Estimated by a model fitted to DFT

formula	method	remark	work of separation [J/m2]
Fd3̄m LuIr₂ (100)/Fd3̄m Si (110)	ML-predicted r²SCAN+rVV10	this method failed a lab check: work of separation	3.77